Surrogate-model predictions for known or invented materials:

Calculations on Mn1 O8 Pd3 (R-3m, no. 166) (T = 300 K) with ML-r²SCAN yield a lattice thermal conductivity κ_L of 69 W/m·K.
Calculations on CsAlBr4 (Pnna) (at 300 K) with ML-r2SCAN+rVV10 yield a lattice thermal conductivity κ_L of 0.37 W/m·K.
With ML-r2SCAN+rVV10, we obtain for Ag1 Ba1 Ce1 Se3 (Cmcm, no. 63) (T = 300 K) a lattice thermal conductivity κ_L of 1.49 W/m·K.
Calculations on Ba3 Se1 Te2 (P-3m1, no. 164) (T = 300 K) with ML-r2SCAN+rVV10 yield a lattice thermal conductivity κ_L of 5.3 W/m·K.